# Learned estimates of DFT results (not first-principles results)

ML-r2SCAN gives the (100) Ti3SiO8 surface (space group No. 34) an ionization energy of 7.9 eV. ML-r²SCAN+rVV10 predicts that the (100) AlIn2As3 surface (space group No. 119) has an ionization energy of 5.3 eV. ML-r2SCAN predicts that the (311) surface of Li10Au3Zn4GaAl2P10 (space group C222) has an ionization energy of 4.2 eV. ML-r2SCAN predicts that the (0001) surface of HfSe2 (space group P-3m1) has an ionization energy of 6.0 eV. ML-r2SCAN gives the (201) Al6Ca2Sr3Ge3C2O24 surface (space group No. 129) an ionization energy of 5.7 eV. ML-r2SCAN gives the (01-12) OsK4O6 surface (space group No. 167) an ionization energy of 3.5 eV. ML-r²SCAN+rVV10 predicts that the (100) surface of MnI (space group F-43m) has an ionization energy of 5.7 eV. ML-r²SCAN+rVV10 predicts that the (11-22) Mo2Al3Ir3S13 surface (space group No. 149) has an ionization energy of 5.4 eV. ML-r2SCAN gives the (130) Zn2GeO4 surface (space group No. 36) an ionization energy of 6.4 eV. ML-r2SCAN predicts that the (010) GeTe surface (space group No. 19) has an ionization energy of 4.8 eV. ML-r²SCAN+rVV10 predicts that the (31-2) MgV2O6·2H2O surface (space group No. 12) has an ionization energy of 7.5 eV. ML-r2SCAN gives the (1-10) ScFe4Mn4Y3O16 surface (space group No. 1) an ionization energy of 4.1 eV. ML-r²SCAN+rVV10 predicts that the (001) surface of KScS2 (space group P21) has an ionization energy of 3.4 eV. ML-r²SCAN+U+rVV10 gives the (001) Be3P2O8 surface (space group No. 64) an ionization energy of 7.9 eV. ML-r2SCAN gives the (100) surface of RbBaAgSiO4 (space group I-4) an ionization energy of 4.8 eV. ML-r2SCAN predicts that the (001) V4Y6CaO20 surface (space group No. 2) has an ionization energy of 6.2 eV. ML-r²SCAN+rVV10 predicts that the (001) SnFeCu2S4 surface (space group No. 121) has an ionization energy of 5.1 eV. ML-r2SCAN predicts that the (011) Li2CsAs surface (space group No. 59) has an ionization energy of 2.5 eV. ML-r²SCAN+rVV10 gives the (0001) surface of MgSeO3 (space group P6322) an ionization energy of 6.2 eV. ML-r²SCAN+rVV10 predicts that the (010) surface of C15H13N3O5 (space group P-1) has an ionization energy of 5.5 eV. ML-r2SCAN predicts that the (101) ordered MgSi0.75Ge0.25As surface (space group No. 62) has an ionization energy of 4.1 eV. ML-r2SCAN predicts that the (010) Mo2PrKO8 surface (space group No. 60) (remark: 4f levels left out) has an ionization energy of 6.0 eV. ML-r2SCAN predicts that the (1-12) NbLaCa2O6 surface (space group No. 2) has an ionization energy of 5.7 eV. ML-r2SCAN predicts that the (10-1) surface of Cu2PtO4 (space group P2/c) has an ionization energy of 5.7 eV.